Output of a DFT surrogate for real and hypothetical materials:

ML-r²SCAN run on (110) lanthanum dodecaboride surface in Fm-3m, #225 finished: work function φ = 3.49 eV